Estimates from a network trained on simulations for real and hypothetical materials (not calculations).

- LuCu<sub>3</sub>O<sub>6</sub> (C2/m, #12): ML-r2SCAN+U shifted to the HSE06 gap Abbe number 5.22